Estimates for ideal, clean interfaces

crystal & functional & remark & work of interfacial separation [J/m^2] \\
\hline
PbF$_2$ (110) [Fm$\bar{3}$m] covered by Rh (110) [Fm$\bar{3}$m] & surrogate r²SCAN+rVV10 & this method failed a lab check: work of separation & 0.87 \\